These calculated values have been blurred a little, so none is exact

Task: estimate the approximate HSE06 result for Ca on the Hf site beside C on the O site in monoclinic HfO2 (remark: the host may rearrange around C_O–Ca_Hf(+1)).
Answer: fixed-charge binding energy (q = +1) 1.81 eV